# Estimates from a network trained on simulations for possibly hypothetical materials

Task: estimate the ML-r2SCAN with HSE06 band edges result for a Ca-for-Na substitution in monoclinic Zr2YNaRb6As4P2 (P2_1/c) (optimal growth conditions for forming the defect) (remark: further charges may be stable).
Answer: formation energy with the Fermi level at midgap 0.1 eV